A fitted model's guesses for real and hypothetical materials.

crystal & space group & case & theory & remark & result \\
\hline
Nb(110)/C-terminated W$_{2}$C(110) (ζ-Fe2N type) & - & - & ML-r2SCAN+rVV10 & this method failed a lab check & W$_{sep}$ 4.4 J/m^2 \\
(0001) rhombohedral AlS surface & R$\bar{3}$m & - & ML-r2SCAN+rVV10 & - & specific surface energy 0.1 J/m^2 \\
monoclinic Ta$_{2}$O$_{5}$(100)/tetragonal CuGaSe$_{2}$(101) interface & - & - & ML-r2SCAN+rVV10 & this method failed a lab check & W$_{sep}$ 0.5 J/m^2 \\
orthorhombic MgSiN$_{2}$(010)/β-PbF$_{2}$(111) heterointerface & - & - & ML-r2SCAN+rVV10 with HSE06 band edges & - & band offset VBM(MgSiN$_{2}$) − VBM(PbF$_{2}$) 1.4 eV \\
Ru(0001)/LiNbO$_{3}$(11$\bar{2}$0) (lithium niobate type) & - & - & ML-r2SCAN+rVV10 with HSE06 band edges & - & n-type SBH 1.2 eV \\
hexagonal Na$_{2}$LiBi & P6$_{3}$/mmc & at 300 K & ML-r2SCAN+rVV10 & - & isotopically pure lattice thermal conductivity 1.8 W/(m·K) \\
Rh(001)/ZnTiO$_{3}$(0001) (ilmenite type) & - & - & ML-r2SCAN+rVV10 with HSE06 band edges & - & n-type SBH 2.1 eV \\
Fe2AlSn & Pmn21 & (110) surface & ML-RPBE & - & RPBE adsorption energy of OH -0.7 eV \\
amorphous La11Se84In5 & - & - & ML-r2SCAN with HSE06's shift & a learned potential made the glass; this method failed a lab check & predicted Tauc gap energy E$_{T}$ 1.4 eV \\
tetragonal Ba$_{2}$CaTeO$_{6}$ & I4/m & - & ML-HSE06 hybrid DFT & - & high-frequency dielectric constant ε$_{∞}$ 3.5 \\
triclinic La$_{2}$Th$_{7}$Sb$_{15}$ & P1 & - & ML-r2SCAN meta-GGA & - & Drude plasma frequency 2.4 eV \\
tetragonal Ti$_{3}$VNi$_{12}$ & P4/mmm & - & ML-r2SCAN meta-GGA & - & predicted band gap 0.0 eV \\
trigonal Sr$_{2}$H$_{3}$Cl & P$\bar{3}$m1 & - & ML-r2SCAN meta-GGA & - & m$_{h}$* 0.4 mₑ \\
bilayer Ta2CrF12 & - & - & ML-r2SCAN+rVV10 & this method failed a lab check & work of separation W$_{sep}$ 0.29 J/m^2 \\
Zn0.1875Cd0.5625Mg0.25S0.9375Te0.0625/MgS on GaP(001) & - & - & ML-HSE06 + spin-orbit coupling & this method failed a lab check & band offset VBM(Zn$_{0.1875}$Cd$_{0.5625}$Mg$_{0.25}$S$_{0.9375}$Te$_{0.0625}$) − VBM(MgS) 1.2 eV \\
(170) orthorhombic Ta$_{3}$Re$_{2}$S$_{2}$ surface & Cmmm & - & ML-r2SCAN meta-GGA & - & electron work function 4.2 eV \\